Machine-learning estimates, not calculations

## Pm-3m ZrRh3(111) on P-62m Pd2Si(0001)
ML-predicted r²SCAN+rVV10 results
work per unit area to separate the interface into two free surfaces: 3.77 J m⁻²

## Rh(110)/Ti2O3(01-12) interface
ML-predicted r²SCAN+rVV10 results
work per unit area to separate the interface into two free surfaces: 3.16 J m⁻²

## HfTe2(0001)/rhombohedral InSe(0001) interface
ML-predicted r²SCAN+rVV10 results
remark: this method failed a lab check: work of separation
work per unit area to separate the interface into two free surfaces: 0.27 J m⁻²

## P21/c MoO2(100) on P63/mmc Hf3Al3C5(0001)
ML-predicted r²SCAN+rVV10 results
work per unit area to separate the interface into two free surfaces: 2.93 J m⁻²

## LaRh2(100)/ScS(100) interface
ML-predicted r²SCAN+rVV10 results
work per unit area to separate the interface into two free surfaces: 1.95 J m⁻²

## YB12(110)/Sb2S3(101) interface
ML-predicted r²SCAN+rVV10 results
remark: this method failed a lab check: work of separation
work per unit area to separate the interface into two free surfaces: 1.83 J m⁻²

## HfC(100)/Yb(111) interface
ML-predicted r²SCAN+rVV10 results
work per unit area to separate the interface into two free surfaces: 2.06 J m⁻²

## Ni3S2(10-11)/In(101) interface
ML-predicted r²SCAN+rVV10 results
work per unit area to separate the interface into two free surfaces: 1.12 J m⁻²

## FeSi2(010)/KH(100) interface
ML-predicted r²SCAN+rVV10 results
work per unit area to separate the interface into two free surfaces: 0.96 J m⁻²

## PrPt2(100)/Ti(10-11) interface
ML-predicted r²SCAN+rVV10 results
work per unit area to separate the interface into two free surfaces: 4.09 J m⁻²

## LiPb(11-20)/ferroelectric orthorhombic HfO2(100) interface
ML-predicted r²SCAN+rVV10 results
remark: this method failed a lab check: work of separation
work per unit area to separate the interface into two free surfaces: 0.84 J m⁻²

## Pm-3n V3Sb(100) on Pm-3m LiTl(100)
ML-predicted r²SCAN+rVV10 results
work per unit area to separate the interface into two free surfaces: 2.2 J m⁻²